Neural-network predictions for known or invented materials

When a-Te0.35S0.32Sb0.22Ge0.11 is calculated with ML-r2SCAN with HSE06's shift (remark: a learned potential made the glass; this method failed a lab check), the predicted optical band gap (Tauc) is 0.99 eV.
We ran ML-r2SCAN with HSE06's shift on a-In0.55Si0.45O1.72 (remark: a learned potential made the glass; this method failed a lab check) and found that its predicted optical band gap (Tauc) is 3.38 eV.
We ran ML-r2SCAN with HSE06's shift on amorphous hafnium titanium oxynitride (Hf0.79Ti0.21O0.8N0.8) (remark: a learned potential made the glass; this method failed a lab check) and found that its predicted optical band gap (Tauc) is 3.04 eV.
We ran ML-r2SCAN with HSE06's shift on a-Se0.71Ge0.25Te0.04 (remark: a learned potential made the glass; this method failed a lab check) and found that its predicted optical band gap (Tauc) is 1.66 eV.
We ran ML-r2SCAN with HSE06's shift on amorphous Ti31Si17Zn14Te38 (remark: a learned potential made the glass; this method failed a lab check) and found that its predicted optical band gap (Tauc) is 1.61 eV.
When amorphous Ta67Zr26Co7 oxide is calculated with ML-r2SCAN with HSE06's shift (remark: a learned potential made the glass; this method failed a lab check), the predicted optical band gap (Tauc) is 4.64 eV.
We ran ML-r2SCAN with HSE06's shift on a-Te0.62Sb0.18Ge0.12As0.08 (remark: a learned potential made the glass; this method failed a lab check) and found that its predicted optical band gap (Tauc) is 0.60 eV.
We ran ML-r2SCAN with HSE06's shift on amorphous Al69Si31 oxynitride with 58% N (remark: a learned potential made the glass; this method failed a lab check) and found that its predicted optical band gap (Tauc) is 4.60 eV.